These calculated values have been blurred a little, so none is exact.

When substitutional indium on the hafnium site paired with substitutional sulfur on the oxygen site in m-HfO2 (remark: a level of In_Hf–S_O may be missing) is treated with approximate DFT-HSE06, the metastable (+1/0) level's depth below the conduction band minimum is about 2.9 eV.
For reference, the approximate DFT-r2SCAN upper bound to the energy barrier for 2D migration in the (2 0 -1) plane for silver interstitial migration in β-Ga2O3 (charge state +1) is about 1.47 eV.
Approximate DFT-HSE06 predicts the energy change on moving the impurity from bulk silicon to the interface for arsenic occupying germanium or silicon sites at the interface of silicon grown on (001)-oriented Si0.75Ge0.25 (1.66×10¹⁴ per cm²) (remark: the alloy is an ordered stand-in) to be about 0.02 eV.
Approximate DFT-r2SCAN predicts the solute energy difference (germanium interior minus silicon interior) for Cl_i at the Ge/Si(110) heterointerface (1.59×10¹⁴ per cm²) (remark: another sort of site lies lower) to be about -0.15 eV.
For Fe migration by the interstitial mechanism in SnO2 (P42/mnm, rutile, charge +3, unpaired electrons: 5), we find the approximate DFT-r2SCAN E_m along [0 0 1] to be 0.2 eV.
The entry for substitutional oxygen on the phosphorus site paired with substitutional zinc on the indium site in zinc-blende InP (F-43m, no. 216) records the approximate DFT-HSE06 E_bind (E_F at the CBM, isolated defects minus complex) as about 0.41 eV.
Approximate DFT-HSE06 E_bind (neutral pair from neutral constituents, isolated defects minus complex) for substitutional tellurium on the phosphorus site paired with substitutional zinc on the gallium site in zinc-blende GaP: 2.86 eV.
The short answer is that the approximate DFT-r2SCAN energy of segregation to the interface from within Si0.5Ge0.5 for the Si0.5Ge0.5/Si(001) interface containing F interstitials (1.69×10¹⁴ per cm²) (remark: the alloy is an ordered stand-in) is about 0.07 eV.
When substitutional indium on the gallium site paired with the gallium vacancy in monoclinic Ga2O3 (remark: In_Ga–v_Ga can rearrange into a lower defect; the host may rearrange around v_Ga(-2); v_Ga can rearrange into a lower defect) is treated with approximate PBE0, the E_bind ((In_Ga-V_Ga)^-2 formed from In_Ga^0 + V_Ga^-2, isolated defects minus complex) is 0.19 eV.
Applied to zirconium interstitial migration in rhombohedral YOF (charge state +4) (remark: In r2SCAN the search met a form with two or more host atoms on other elements' sites, 3.4 eV under the path's top; The lowest form's or the saddle's largest moves, in the smaller cell and then in HSE06, add up to over 0.8 Å, so HSE06's value is less sure), approximate DFT-r2SCAN gives the migration barrier within the (0 0 1) plane as about 3.59 eV.
